formula & space group & theory & result \\
\hline
AgMg2InS4 & I-42m & ML-r2SCAN+rVV10, without spin-orbit coupling, averaged at 300 K, over all directions & average hole effective mass 1.90 m_e \\
Mg9SiSb2N2 & P-3m1 & ML-r2SCAN+rVV10 & hole effective mass 0.40 m_e \\
C$_2$H$_2$Pt$_3$I$_2$N$_3$ & P2/c, no. 13 & ML-r2SCAN+rVV10 & hole effective mass 0.98 m_e \\
YSi$_9$O$_2$ & P-3m1, no. 164 & ML-r2SCAN meta-GGA & hole effective mass 0.46 m_e \\
ordered Rb$_{0.5}$Li$_{0.5}$HBr$_2$ & I222, no. 23 & ML-r2SCAN+rVV10 & hole effective mass 2.45 m_e \\
MgZrTe$_6$Pb$_3$Se$_9$ & P2$_1$/c, no. 14 & ML-r2SCAN+rVV10 & hole effective mass 0.50 m_e \\
C$_6$H$_8$LiO$_4$ & C2/c, no. 15 & ML-r2SCAN+rVV10 & hole effective mass 8.8 m_e \\
MgGeF$_6$ & R-3, no. 148 & ML-r2SCAN+rVV10 & hole effective mass 11.0 m_e \\